Estimated by a model fitted to DFT

At the ML-estimated HSE06 level, the Lu_Hf-Sn_Hf complex in monoclinic HfO2 shows a binding energy (positive if they attract) (Lu_Hf(+1) + Sn_Hf(0) → Lu_Hf–Sn_Hf(+1)) of 0.16 eV.
At the ML-HSE06 level, the As_Si-W_Si complex in 4H-SiC shows a binding energy (positive if they attract) (Fermi level at the valence band's top) of -0.94 eV.
According to ML-estimated HSE06, substitutional Se on the N sublattice beside substitutional O on the N sublattice in wurtzite GaN has a complex binding energy, O_N(+1) + Se_N(+1) + 2 e⁻ → O_N–Se_N(0) of -0.29 eV.
According to surrogate HSE06, a nearest-neighbor pair of a Cl atom at an interstitial site and a N vacancy in bulk hexagonal BN has a neutral-state association energy of 4.3 eV.